A fitted model's guesses (not simulated directly):

With ML-r²SCAN+rVV10, we obtain for the (110) facet of In2ZnCu2Se5 (I-42d) a VBM depth below vacuum of 5.18 eV. With ML-r2SCAN meta-GGA, we obtain for the (110) facet of PtIrMoW (Pmmm) an E_vac − E_F of 4.58 eV. Calculations on Cr4Th2Li3O12 (C2/c) with ML-r²SCAN+U yield a hole effective mass of 7.2 mₑ. With ML-HSE06 hybrid DFT, we obtain for a N_O center in Mg2C2O6 (R-3) (remark: further charges may be stable) a (+/0) CTL above the VBM of 1.08 eV. Calculations on K4Y2Ge2P7Pd16 (C222) with ML-r²SCAN+rVV10 yield a predicted band gap of 0.00 eV. With ML-r²SCAN with HSE06 band edges, we obtain for the PtTe2/InAlAs2(001) contact (remark: this method failed a lab check) an n-type Schottky barrier height of 0.76 eV. Calculations on amorphous Be0.9Si0.1O1.1 on 4H-SiC with ML-r²SCAN with hybrid band edges (remark: a learned potential made the glass; this method failed a lab check) yield a conduction band discontinuity (Be0.9Si0.1O1.1 minus 4H-SiC) of 2.18 eV. Calculations on the junction between Zn0.5Cd0.5Se and InAs on a (110) InAs substrate with ML-HSE06 with spin–orbit coupling (remark: this method failed a lab check) yield a conduction band discontinuity ΔE_c (positive if higher in InAs) of -0.35 eV.